Estimates from a network trained on simulations for possibly hypothetical materials:

Within ML-r2SCAN+rVV10, amorphous Ge8Te72Se20 (remark: a learned potential made the glass) is found to have a Young's modulus (Y) of 18.1 GPa.